Surrogate-model predictions

Within ML-estimated HSE06, a complex of P substituting for Si and Y in place of one C atom in 3C-SiC is found to have a binding energy (positive if they attract) (P_Si(+1) + Y_C(+2) → P_Si–Y_C(+3)) of 0.02 eV.